Estimates, from a fitted model

Columns: ML-estimated thermal conductivity [W m⁻¹ K⁻¹]; ML-estimated mean atomic volume [Å³]; ML-estimated formation enthalpy [eV/atom]
Cs3Zn2SbS6 [C2/m]: 0.66 30 -1.1
Tl2Pd(TeO4)2: 1.6 15.8 -1.0
SrTi3F14: 1.4 14.0 -3.7
OTeAs: 2.4 22 -0.62
palladium monocarbide (PdC): 26 11.5 0.23
Ba2FeS3: 1.0 27 -1.8
Eu3Y5O12 [Ia-3d]: 5.0 15.0 -3.8
V2Ag3AsPdS10: 0.9 21 -0.46